# ML estimates for materials that may not exist (not simulated directly)

With ML-DFT-r2SCAN, we obtain for Pd₃ScCa₂Si₄ (space group P4̄m2) an Im ε_inter at ħω = 0.5 eV of 60.

Calculations on AuRh₈PtNb₁₀ (space group C2/m) with ML-DFT-r2SCAN yield an Im ε_inter at ħω = 0.5 eV of 103.

With ML-DFT-r2SCAN, we obtain for Y2RuPdAl4 (space group Amm2) an Im ε_inter at ħω = 0.5 eV of 62.

Calculations on Ge2TiRh3 (space group Immm) with ML-DFT-r2SCAN yield an Im ε_inter at ħω = 0.5 eV of 29.6.

Calculations on Hf₂Mn₂GaGePt₂ (space group P4/mmm) with ML-DFT-r2SCAN yield an Im ε_inter at ħω = 0.5 eV of 46.

Calculations on GaPdIrAg (space group F4̄3m) with ML-DFT-r2SCAN yield an Im ε_inter at ħω = 0.5 eV of 33.1.

With ML-DFT-r2SCAN, we obtain for CdRh₂Ni (space group P4mm) an Im ε_inter at ħω = 0.5 eV of 108.

Calculations on Ga₂Ru₃Ti (space group P4/mmm) with ML-DFT-r2SCAN yield an Im ε_inter at ħω = 0.5 eV of 41.2.